crystal, functional, remark, Vth change [V]
a-SiO2/a-HfO2 (oxide layer: 50% Li + 50% Tm), ML-r2SCAN meta-GGA, a learned potential made the glass; this method failed a lab check; the HfO2 is largely crystalline, -0.640
"amorphous SiO2/HfO2 interface with 10.9×10¹⁴ cations per cm² (50% Gd, 50% Ti) added as an oxide layer", ML-r2SCAN meta-GGA, a learned potential made the glass; this method failed a lab check; the HfO2 is largely crystalline, -0.221
a-SiO2/a-HfO2 (oxide layer: 50% Dy + 50% Cs), ML-r2SCAN meta-GGA, a learned potential made the glass; this method failed a lab check; the HfO2 is largely crystalline, -1.158
amorphous SiO2/HfO2 with an oxide layer of 75% Gd and 25% Dy, ML-r2SCAN meta-GGA, a learned potential made the glass; this method failed a lab check; the HfO2 is largely crystalline, -0.432
amorphous SiO2/HfO2 stack with a layer of ytterbium oxide, ML-r2SCAN meta-GGA, a learned potential made the glass; this method failed a lab check; the HfO2 is largely crystalline, -0.253
a-SiO2/a-HfO2 (oxide layer: 50% Ca + 50% Tm), ML-r2SCAN meta-GGA, a learned potential made the glass; this method failed a lab check; the HfO2 is largely crystalline, -0.597
amorphous SiO2/HfO2 stack with a layer of boron oxide, ML-r2SCAN meta-GGA, a learned potential made the glass; this method failed a lab check; the HfO2 is largely crystalline, -0.140
amorphous SiO2/HfO2 with an oxide layer of 75% Sm and 25% La, ML-r2SCAN meta-GGA, a learned potential made the glass; this method failed a lab check; the HfO2 is largely crystalline, -0.537
"amorphous SiO2/HfO2 with an oxide layer of 50% Dy and 50% Na, at 3.6×10¹⁴ cations/cm²", ML-r2SCAN meta-GGA, a learned potential made the glass; this method failed a lab check; the HfO2 is largely crystalline, -1.079
a-SiO2/a-HfO2 (oxide layer: 50% Tm + 50% Rb), ML-r2SCAN meta-GGA, a learned potential made the glass; this method failed a lab check; the HfO2 is largely crystalline, -1.151
a-SiO2/a-HfO2 (oxide layer: 75% Ti + 25% La), ML-r2SCAN meta-GGA, a learned potential made the glass; this method failed a lab check; the HfO2 is largely crystalline, -0.219
amorphous SiO2/HfO2 with an oxide layer of 75% P and 25% Lu, ML-r2SCAN meta-GGA, a learned potential made the glass; this method failed a lab check; the HfO2 is largely crystalline, -0.378